A fitted model's guesses for real and hypothetical materials:

When monoclinic KCO2N5 (P2_1/c, no. 14) is calculated with ML-DFT (r2SCAN), the vibrational frequency with the highest IR intensity is 1514 1/cm. We ran ML-r2SCAN+U and HSE06 on trigonal MgSrMoF6 (P-31c, no. 163) and found that its vibrational frequency with the highest IR intensity is 414 1/cm. We ran ML-r2SCAN+U and HSE06 on triclinic Ag2SrAlF7 (P-1, no. 2) and found that its vibrational frequency with the highest IR intensity is 595 1/cm. When Ga4I3Cl9 (Cmcm) is calculated with ML-r2SCAN+rVV10 and r2SCAN, the vibrational frequency with the highest IR intensity is 356 1/cm. We ran ML-r2SCAN+rVV10 and r2SCAN on RbAg2VS4 (P4/mmm) and found that its vibrational frequency with the highest IR intensity is 429 1/cm. We ran ML-DFT (r2SCAN) on RaZr(AsO4)2 (P-42m) and found that its vibrational frequency with the highest IR intensity is 765 1/cm. We ran ML-DFT (r2SCAN) on orthorhombic CaRe2O4 (Pbcm, no. 57) and found that its vibrational frequency with the highest IR intensity is 559 1/cm. When cubic Tm2Sn2O7 (Fd-3m, no. 227) is calculated with ML-DFT (r2SCAN), the vibrational frequency with the highest IR intensity is 397 1/cm. When trigonal Y2Zn2O5 (P3_221, no. 154) is calculated with ML-DFT (r2SCAN), the vibrational frequency with the highest IR intensity is 289 1/cm. When monoclinic Ag2Al2TeS3 (C2, no. 5) is calculated with ML-r2SCAN+rVV10 and r2SCAN, the vibrational frequency with the highest IR intensity is 429 1/cm. When orthorhombic BaPbGe2O6 (Cmcm, no. 63) is calculated with ML-DFT (r2SCAN), the vibrational frequency with the highest IR intensity is 685 1/cm. When tetragonal BaSe2O (P4_2/mnm, no. 136) is calculated with ML-r2SCAN+rVV10 and r2SCAN, the vibrational frequency with the highest IR intensity is 413 1/cm. We ran ML-DFT (r2SCAN) on monoclinic Lu12RuTa3O28 (C2, no. 5) and found that its vibrational frequency with the highest IR intensity is 340 1/cm. When orthorhombic BaNiPdO4 (Imma, no. 74) is calculated with ML-r2SCAN+U and HSE06, the vibrational frequency with the highest IR intensity is 502 1/cm. We ran ML-DFT (r2SCAN) on orthorhombic LiNa3O2 (Ibam, no. 72) and found that its vibrational frequency with the highest IR intensity is 368 1/cm. We ran ML-DFT (r2SCAN) on trigonal Sr7Si7WSe7O45 (P312, no. 149) and found that its vibrational frequency with the highest IR intensity is 744 1/cm.